Estimates, from a fitted model

# ML-estimated direct gap [eV]; ML-estimated Debye temperature [kelvin]; ML-estimated Young's modulus [GPa]
LiS is 2.9 401 49.6
PbGe6Te10 is 0.75 156 31.6
MnGe2S4 is 1.9 252 50
Ga3Ag5Rh2Se6S4 is 1.3 198 53
CrSiSe3 (R-3, #148) is 1.8 265 56
Sn0.95Pb0.05S is 1.2 218 48.2
Hg2N3Ta is 2.1 211 99
Hf0.5Ta0.5N0.76O1.24 is 2.7 437 282
Dy3AlP4 is 1.2 353 127
(CH3OH3)3Bi2Br9 is 3.2 158 14.1
SrTmAgSe3 is 2.4 217 69
CoO3 is 1.7 372 75
Rb4SnTe4 (P-43n) is 1.7 118 14.8
Cd6Te6PbIr4 is 0.8 173 71
DyZnO3 is 4.5 411 162